Crystal; Symmetry; Case; Functional; Remark; Result
(1 1 1) ScAl₂I₃ surface; Imm2, #44; -; ML-r2SCAN meta-GGA; -; adsorption energy of F by r2SCAN -1.73 eV
interface between ZrPt₃ and InP(001); -; -; ML-r2SCAN with HSE06 band edges; this method failed a lab check; electron barrier 0.39 eV
Sc₃Al; Pm-3n, #223; neutral vacant Al site (VAl), Al-rich; ML-r2SCAN meta-GGA; -; defect formation energy 3.31 eV
two-layer Bi₂Te₃ slab; -; -; ML-r2SCAN+rVV10; this method failed a lab check; work of separation 0.301 J/m²
amorphous Ge23As26Se25Ga26; -; -; ML-r2SCAN+rVV10; a learned potential made the glass; formation energy -0.20 eV/atom
Ir5InBi; P4/mmm; (112) surface; ML-r2SCAN meta-GGA; -; surface energy 1.23 J/m2
Ba2SrMgTa2O9; P63/mmc; (11-20) surface; ML-r2SCAN meta-GGA; -; surface energy 1.15 J/m2
Pnnm FeSe2(010) on R-3m LiRhO2(0001); -; -; ML-r2SCAN+rVV10 with HSE06 band edges; -; valence offset (film less substrate) 0.23 eV
W(110) on Sb2O3(100) (valentinite structure); -; -; ML-r2SCAN+rVV10; this method failed a lab check; work of separation 1.04 J/m²
ordered K₄.₅Rb₁.₅Mg₂BiSb₂Au; Pm, #6; -; ML-r2SCAN+rVV10; -; mean electron mass 0.231 m_e
(1 0 1) Li₆Hf₃Ti₄Ni₆O₂₂ surface; P4/nmm, #129; -; ML-r2SCAN+U; -; surface energy 1.26 J/m2
amorphous Sb25Ga75; -; -; ML-r2SCAN+D3; a learned potential made the glass; formation energy -0.30 eV/atom
pyrochlore gadolinium ruthenate; -; -; ML-r2SCAN meta-GGA; -; static permittivity 21.0
F-43m ZnS(110) on Pnma BiCuS2(001); -; -; ML-r2SCAN+rVV10 with HSE06 band edges; -; valence offset (film less substrate) -0.51 eV
ZrAl₂B₆; P6/mmm, #191; -; ML-r2SCAN meta-GGA; -; estimated band gap 0.00 eV
(1 1 1) Ti₂NbPd₃ surface; Pmma, #51; -; ML-r2SCAN meta-GGA; -; surface energy 1.98 J/m2
BeTaNF₄; P4/nmm, #129; -; ML-HSE06 hybrid DFT; -; estimated band gap 3.63 eV
Mn₃Lu/amorphous HfO₂ interface, with 2 O/nm² at the interface; -; -; ML-r2SCAN meta-GGA; "a learned potential made the glass; this method failed a lab check"; effective work function 3.55 eV
S₇₁Sb₂₁Se₈ glass; -; -; an ML model of a learned potential; -; density 3.33 g/cm³
Dy₂O₂Te(103) [I4/mmm]/CuInS₂(110) [I-42d] heterointerface; -; -; ML-r2SCAN+rVV10 with HSE06 band edges; 4f levels left out; valence offset (film less substrate) 0.21 eV
SrIr₃Pd₂F₁₇; C2/c, #15; -; ML-HSE06 hybrid DFT; -; electronic permittivity 3.17
TaN₄O₁₂; Cmm2, #35; 300 K; ML-r2SCAN meta-GGA; -; isotopically pure lattice thermal conductivity 0.94 W/(m K)
C38H22Br2N2O6Ni; P-1; -; ML-HSE06 hybrid DFT; -; estimated band gap 2.59 eV
WO₃-Y₂O₃-La₂O₃ glass (molar ratio 54:25.5:20.4); -; -; ML-r2SCAN with HSE06's shift; "a learned potential made the glass; this method failed a lab check"; estimated Tauc gap 4.41 eV